Machine-learning estimates, not calculations

Task: estimate the estimated r²SCAN+rVV10 result for hexagonal Nb2AlC(0001) grown on cubic Sr3SnO(100).
Answer: work of separation 2.34 J/m²

Task: estimate the estimated r²SCAN+rVV10 result for Pd(001) on a Ta-terminated Ta2B(001) substrate (remark: this method has passed no lab check, and failed one on pairs that react).
Answer: work of separation 5.52 J/m²

Q: What does estimated r²SCAN+rVV10 give for orthorhombic BaGeO3(001) grown on tetragonal BaMoO4(101)?
A: The work of separation is 0.63 J/m².

Q: What does estimated r²SCAN+rVV10 give for orthorhombic Ir2Si(001) grown on cubic VN(100)?
A: The work of separation is 2.12 J/m².

Q: What does estimated r²SCAN+rVV10 give for Heusler Co2FeGa(100) grown on tetragonal NbPd3(001)?
A: The work of separation is 5.26 J/m².

Task: estimate the estimated r²SCAN+rVV10 result for CuZn(110) on a MoSi-terminated Mo3Si(001) substrate (remark: this method has passed no lab check, and failed one on pairs that react).
Answer: work of separation 3.18 J/m²

Task: estimate the estimated r²SCAN+rVV10 result for P42/mnm TaO2(100) on P4/mbm V3B2(100).
Answer: work of separation 2.46 J/m²

Q: What does estimated r²SCAN+rVV10 give for D022 NbGa3(112) grown on tetragonal MoO2(101)?
A: The work of separation is 2.21 J/m².

Task: estimate the estimated r²SCAN+rVV10 result for palmierite-type Sr3V2O8(01-12) grown on cubic La2Hf2O7(110).
Answer: work of separation 1.01 J/m²

Q: What does estimated r²SCAN+rVV10 give for monoclinic Ba2Bi2O5(100) grown on δ-ZnCl2(100)?
A: The work of separation is 1.13 J/m².

Task: estimate the estimated r²SCAN+rVV10 result for cubic LaNi2(110) grown on hexagonal Ta3AlC2(0001).
Answer: work of separation 3.87 J/m²

Task: estimate the estimated r²SCAN+rVV10 result for P63/mmc GaS(0001) on Fd-3m MgRh2O4(111).
Answer: work of separation 0.88 J/m²

Task: estimate the estimated r²SCAN+rVV10 result for hexagonal Ti(0001) grown on orthorhombic SrZnO2(001) (remark: this method failed a lab check: work of separation).
Answer: work of separation 3.99 J/m²

Task: estimate the estimated r²SCAN+rVV10 result for A15 Nb3Au(111) grown on hexagonal Sm(0001).
Answer: work of separation 3.12 J/m²

Q: What does estimated r²SCAN+rVV10 give for B2 TbMg(100) grown on hexagonal Re(10-11)?
A: The work of separation is 3.72 J/m².

Task: estimate the estimated r²SCAN+rVV10 result for orthorhombic TiGe2(001) grown on rhombohedral MgTiO3(0001) (remark: this method failed a lab check: work of separation).
Answer: work of separation 1.08 J/m²